Learned estimates of DFT results for known or invented materials:

crystal  space group  case  method  median speed of heat-carrying phonons [km/s]
CaCo3O4  Pm-3n  at 300 K  ML-r2SCAN+U  3.32
cubic GdLiRb₂Cl₆  Fm3̄m, cubic  temp. 300 K  ML-r2SCAN+rVV10  1.81
monoclinic TiNaI₄  P2/m, monoclinic  temp. 300 K  ML-r2SCAN+U+rVV10  1.32
triclinic SnLaPb₂NaSe₅  P1, triclinic  temp. 300 K  ML-r2SCAN meta-GGA  1.44
Ca2C5N8  Cc  at 300 K  ML-r2SCAN meta-GGA  2.85
monoclinic MnFeY₂O₆  P2₁/c, monoclinic  temp. 300 K  ML-r2SCAN+U  3.46
BaMg2As2  P-3m1  at 300 K  ML-r2SCAN+rVV10  2.33
Rb2Nb4Co4Pb3O21  P-1  at 300 K  ML-r2SCAN meta-GGA  1.96
rhombohedral PtBeF₆  R3̄, rhombohedral  temp. 300 K  ML-r2SCAN meta-GGA  2.59
wurtzite-derived BeCN₂  -  temp. 300 K  ML-r2SCAN meta-GGA  6.10
monoclinic CuNS₄  C2/c, monoclinic  temp. 300 K  ML-r2SCAN+rVV10  2.81
cubic bismuth tetrathiophosphate  I4̄3m, cubic  temp. 300 K  ML-r2SCAN+rVV10  1.57
orthorhombic YF₄  Fdd2, orthorhombic  temp. 300 K  ML-r2SCAN meta-GGA  2.50
rhombohedral Cd₂TeS  R3m, rhombohedral  temp. 300 K  ML-r2SCAN+rVV10  1.62
hexagonal AlCdLa₃S₇  P6₃, hexagonal  temp. 300 K  ML-r2SCAN meta-GGA  2.32
tetragonal Mg₂Sm₂GeO₇  P4̄2₁m, tetragonal  temp. 300 K  ML-r2SCAN meta-GGA  3.05